ML estimates (not first-principles results)

With ML-HSE06, we obtain for NaHSeO3 (P212121) an optical birefringence of 0.085.

With ML-r2SCANh, of the electrons alone, at long wavelengths, we obtain for MgAlSiO4F (C2/c) an optical birefringence of 0.022.

With ML-r²SCAN, we obtain for LiMgVO4 (Cmcm) an optical birefringence of 0.065.

Calculations on Sm2CaZrO6 (P21/c) with ML-HSE06, of the electrons alone, at long wavelengths yield an optical birefringence of 0.054.

Calculations on Ac2MnGaO6 (P21/c) with ML-r2SCAN+U and HSE06 yield an optical birefringence of 0.067.

With ML-HSE06, we obtain for Ag2Zn(NO3)4 (P-1) an optical birefringence of 0.150.

With ML-HSE06, we obtain for Sr2Co3O8 (P-1) an optical birefringence of 0.684.

With ML-HSE06, we obtain for Sc(HCO2)3 (P1) an optical birefringence of 0.092.

With ML-HSE06, we obtain for Gd2ScTaO7 (Imma) an optical birefringence of 0.028.

With ML-r²SCAN, we obtain for LiGaSn (F-43m) an optical birefringence of 0.001.

Calculations on GaAu3O6 (C2/m) with ML-r²SCAN yield an optical birefringence of 0.736.

Calculations on ordered Hf0.25Ti0.75O2 (Ia-3) with ML-HSE06, of the electrons alone, at long wavelengths yield an optical birefringence of 0.004.